# Neural-network predictions for possibly hypothetical materials (not calculations)

Crystal	Theory	Remark	Predicted optical gap E$_{opt}$ from Tauc extrapolation [eV]
amorphous Ti70Y30 oxide	ML-r2SCAN with HSE06's shift	a learned potential made the glass; this method failed a lab check	4.2
a-NbTiTaO$_{x}$ (Nb:Ti:Ta = 72:22:6)	ML-r2SCAN with HSE06's shift	a learned potential made the glass; this method failed a lab check	4.1
amorphous Ge13Sb17Hf70	ML-r2SCAN with HSE06's shift	a learned potential made the glass; this method failed a lab check	2.6
amorphous Si74B18Ba8 oxynitride with 36% N	ML-r2SCAN with HSE06's shift	a learned potential made the glass; this method failed a lab check	5.2
a-Zr-Si-O-N (cation ratio Zr:Si = 84:16, N/(N+O) = 0.42)	ML-r2SCAN with HSE06's shift	a learned potential made the glass; this method failed a lab check	3.3
amorphous Si40Ca27La22Mn11 oxynitride with 28% N	ML-r2SCAN with HSE06's shift	a learned potential made the glass; this method failed a lab check	4.0
a-Zr-Mg-O-N (cation ratio Zr:Mg = 50:50, N/(N+O) = 0.35)	ML-r2SCAN with HSE06's shift	a learned potential made the glass; this method failed a lab check	3.5
amorphous magnesium silicon yttrium oxide (Si/(Mg+Si+Y) = 0.16, Y/(Mg+Si+Y) = 0.07)	ML-r2SCAN with HSE06's shift	a learned potential made the glass; this method failed a lab check	5.0
a-TiPO$_{x}$ (Ti:P = 68:32)	ML-r2SCAN with HSE06's shift	a learned potential made the glass; this method failed a lab check	4.2
amorphous Sn19Ge10Te71	ML-r2SCAN with HSE06's shift	a learned potential made the glass; this method failed a lab check	0.3
amorphous Sn21Se55Te24	ML-r2SCAN with HSE06's shift	a learned potential made the glass; this method failed a lab check	0.9
amorphous B47Si36Ge17 oxide	ML-r2SCAN with HSE06's shift	a learned potential made the glass; this method failed a lab check	6.5